Formula, Theory, Remark, Formation energy [eV/atom]
glassy As₇₃S₂₂Si₅, ML-r2SCAN+rVV10, a learned potential made the glass, -0.01
amorphous W91Nb9 oxide, ML-r2SCAN+rVV10, a learned potential made the glass, -2.24
glassy Al₂O₃-GeO₂-Na₂O-La₂O₃ (molar ratio 61:30.5:5.9:2.5), ML-r2SCAN+rVV10, a learned potential made the glass, -2.89
glassy Se₄₃Zr₃₇Te₂₀, ML-r2SCAN+rVV10, a learned potential made the glass, -1.05
glassy MgO-SnO₂-SiO₂ (molar ratio 60:24:16), ML-r2SCAN+rVV10, a learned potential made the glass, -2.59
amorphous Fe97Zr3 oxynitride with 27% N, ML-r2SCAN+rVV10, a learned potential made the glass, -1.40
glassy GeO₂-Ta₂O₅-SiO₂ (molar ratio 68.2:17.6:14.1), ML-r2SCAN+rVV10, a learned potential made the glass, -2.29
amorphous Co67B30Ir3, ML-r²SCAN, a learned potential made the glass, -0.01